Values estimated by a neural network.

According to ML-r²SCAN+U, Al18AuCu6Ga3O36 [Cc] has an electron band mass of 0.75 m₀. At the ML-r²SCAN+rVV10 level, amorphous Ge7Se60Te33 (remark: a learned potential made the glass) shows a Young's modulus (Y) of 15.4 GPa. According to ML-DFT (r2SCAN), YZr3Ir6Rh2 intermetallic [P3] has an estimated energy band gap of 0.00 eV. According to ML-r²SCAN+rVV10, melt-quenched amorphous S-Sb-Ge (7 at.% Sb and 6 at.% Ge, balance S) (remark: a learned potential made the glass) has a per-atom formation energy of -0.01 eV atom⁻¹. At the ML-DFT (r2SCAN) level, the bismuth praseodymium oxide Bi3PrO6 [P2/m] shows a hole mass of 1.89 m₀. According to ML-r²SCAN+U, Ba3Mn4O12S2 [R-3c] has an electron band mass of 1.06 m₀. At the ML-HSE06+SOC level, Zn0.3125Mg0.6875Te/CdTe on CdTe(001) (remark: this method failed a lab check) shows an Ev(Zn0.3125Mg0.6875Te) - Ev(CdTe) of -0.37 eV. At the ML-DFT (r2SCAN) level, the hafnium tungsten nitride Hf3WN6 [P-31c] shows an estimated energy band gap of 1.34 eV. At the ML-r²SCAN+rVV10 level, Cd2SeTe2Zn [Cmc2_1] (at T = 300 K) shows a phonon thermal conductivity of the isotopically pure crystal of 3.6 W/(m K). According to an ML model of the study of a defect (r²SCAN, against HSE06's band edges), H at an interstitial site in ordered In0.5Al0.5N [Pna2_1] (remark: further charges may be stable) has an E_form (mid-gap Fermi level, growth conditions favoring the defect) of 0.83 eV. At the ML-DFT (r2SCAN) level, the barium lanthanum tantalum sulfide Ba3LaTa3S12 [P1] shows a formation energy of -1.77 eV atom⁻¹. According to ML-DFT (r2SCAN), In3STe2 [Imm2] has a formation energy of -0.42 eV atom⁻¹. At the ML-r²SCAN+rVV10 with HSE06 band edges level, the arsenic(0001)/ML zirconium trisulfide contact (remark: this method failed a lab check) shows an electron Schottky barrier of 0.16 eV. According to ML-r²SCAN+rVV10, the titanium nitride (100)/ML tungsten diselenide contact has a work of separation without relaxation of 0.64 J/m². At the ML-hybrid DFT (HSE06) level, CaAgBiSe3 [Cmcm] shows an estimated energy band gap of 1.43 eV. At the ML-DFT (r2SCAN) level, melt-quenched amorphous silicon boron germanium oxide (Si0.47B0.46Ge0.07O1.77) (remark: a learned potential made the glass) shows a low-frequency dielectric constant of 3.71. According to ML-hybrid DFT (HSE06), a substitutional Cl impurity at the O site in O5S2Tb2Ti2 [I4/mmm] (remark: further charges may be stable; 4f levels left out) has a (0/-) acceptor level above the valence band of 2.15 eV. According to ML-r²SCAN+U, a neutral missing B atom in BFe3Mo3O15 [R-3c] (under boron-rich conditions) has a formation energy of 9.36 eV. According to ML-r²SCAN+rVV10 with HSE06 band edges, Fd-3m Ca2Ta2O7(110) on Fd-3m Ge(100) has an Ev(Ca2Ta2O7) - Ev(Ge) of -2.65 eV. At the ML-DFT (r2SCAN) level, SmP3O9·3H2O (20-21) [P-6] shows a specific surface energy of 0.51 J/m². According to ML-DFT (r2SCAN), CaBe5Nb16In3Ag15 [P-1] has an estimated energy band gap of 0.00 eV. At the ML-HSE06+SOC level, Si0.5625Ge0.4375/Si0.25Ge0.75 on Si0.875Ge0.125(001) (remark: this method failed a lab check) shows an Ev(Si0.5625Ge0.4375) - Ev(Si0.25Ge0.75) of -0.33 eV. At the ML-r²SCAN+rVV10 level, monoclinic Nb2Se(100) deposited on fcc copper(110) (remark: this method failed a lab check) shows a work of separation W_sep of 2.06 J/m². At the ML-r²SCAN+rVV10 level, P4/mmm K2PtCl4(111) on P-3m1 CaMg2As2(0001), fit 2 (remark: this method failed a lab check) shows a work of separation W_sep of 0.50 J/m². According to ML-DFT (r2SCAN), a (21-30)-oriented surface of boron arsenide (BAs) [P6_3mc] has a specific surface energy of 1.41 J/m². At the ML-r²SCAN+rVV10 level, the (001) surface of PdZn2Al6 [Immm] shows an E_vac − EF of 4.40 eV. According to ML-r²SCAN+rVV10, the rhenium trioxide (110) (rhenium trioxide type)/platinum(001) interface (remark: this method failed a lab check) has a work of separation W_sep of 0.74 J/m². At the ML-r²SCAN+rVV10 level, tetragonal tantalum tetratelluride (100) deposited on orthorhombic antimony trisulfide (100) (remark: this method failed a lab check) shows a work of separation W_sep of 0.23 J/m². According to ML-r²SCAN+rVV10, SeSi2 [P2/c] has a Tr(κL)/3 of the isotopically pure material at 300 K (BTE, r2SCAN functional) of 15.4 W/(m K). At the ML-r²SCAN with HSE06 band edges level, a Hf-on-Zr antisite defect in lead zirconium hafnium oxide Pb3ZrHf2O9 [Cm] (at the allowed chemical potentials that minimize its formation energy) (remark: further charges may be stable) shows a formation energy for EF in the middle of the band gap of -0.20 eV. At the ML-DFT (r2SCAN) level, a-Fe-P-Ta (8 at.% P and 6 at.% Ta, balance Fe) (remark: a learned potential made the glass) shows a density ρ of 8.27 g/cm^3. At the ML-DFT (r2SCAN) level, Ca3Ni4Zn4 [I-43m] shows a plasma energy of 3.09 eV.